| compound | symmetry | system | method | remark | result |
|---|---|---|---|---|---|
| hexagonal B2Pt3Y | P6/mmm | - | ML-PBEsol + spin-orbit coupling | - | electrical resistivity at 300 K 52 μΩ-cm |
| orthorhombic LuNi | Pnma | - | ML-r2SCAN | - | free-carrier plasma frequency 3.84 eV |
| La6Zr2Ag | P-62m | - | ML-r2SCAN | - | shear modulus G 15.7 GPa |
| orthorhombic GeZr8 | Cmcm | - | ML-r2SCAN | - | bulk elastic modulus 101 GPa |
| tetragonal Ca7O24SrTi8 | I4mm | O vacancy migration, ion charge: -2, path: the easiest | ML-HSE06 on a learned potential's paths | - | migration energy barrier 0.59 eV |
| In0.1875Al0.8125As0.0625Sb0.9375/In0.25Ga0.75As on GaSb(001) | - | - | ML-HSE06 + spin-orbit coupling | this method failed a lab check | conduction band offset of In0.25Ga0.75As with respect to In0.1875Al0.8125As0.0625Sb0.9375 -1.29 eV |
| NbS2–single-layer h-BN interface | - | - | ML-r2SCAN+rVV10 | - | unrelaxed work of separation W_sep 0.29 J/m^2 |
| CsBaCoF6 | F-43m | - | ML-r2SCAN+U | - | shear modulus G 18.0 GPa |
| triclinic Bi4K2O7 | P-1 | - | ML-r2SCAN | - | conduction-band effective mass 1.16 m_0 |
| V (110) on rutile-structured MgF2 (110) | - | - | ML-r2SCAN+rVV10 | this method failed a lab check | interface separation energy 0.90 J/m^2 |
| FeRh2B | Pnma | (101) surface | ML-r2SCAN | - | workfunction 4.46 eV |
| hexagonal IrLa12Pd8Rh3Sn12 | P-62m | - | ML-r2SCAN | - | free-carrier plasma frequency 2.27 eV |
| monoclinic Ba3MgS3Te2 | P2_1 | (100) slab | ML-r2SCAN+rVV10 | - | E_vac − E_VBM 4.02 eV |
| Ni (001) on rutile-structured RuO2 (100) | - | - | ML-r2SCAN+rVV10 | this method failed a lab check | interface separation energy 2.95 J/m^2 |
| cubic C27Si26Sn | F-43m | - | ML-r2SCANh | - | heat of formation -0.27 eV per atom |
| amorphous W0.53Ca0.24Al0.23O1.043N0.755 | - | - | ML-r2SCAN+rVV10 | a learned potential made the glass | Young's modulus of elasticity 96 GPa |